Machine-learning estimates, not calculations

Task: estimate the estimated HSE06 result for the Ag–Si complex (Ag(C)–Si(C)) in 4H-SiC (remark: shallow levels aren't counted).
Answer: transition level ε(2+/+) measured from the VBM 0.55 eV